Surrogate-model predictions for known or invented materials.

Formula	Symmetry	Case	Theory	Average LTC at room temperature excluding isotope scattering, from r2SCAN Boltzmann transport calculations [W/(m·K)]
Sc2Se2S	Immm	-	ML-DFT-r2SCAN	8.6
La10S19	P4_2/n	temperature: 300	ML-r2SCAN+rVV10	2.72